| Formula | Space group | Case | Method | Remark | Result |
|---|---|---|---|---|---|
| Sr2Mn2P2O | P63/mmc, hexagonal | 300 K | ML-r²SCAN+rVV10 | - | κ_L (isotopically pure) 7.8 W m⁻¹ K⁻¹ |
| PtTa/amorphous HfO2 interface, with 4.5 interfacial O atoms per nm² | - | - | ML-DFT-r2SCAN | a learned potential made the glass; this method failed a lab check | Φ_m,eff 4.48 eV |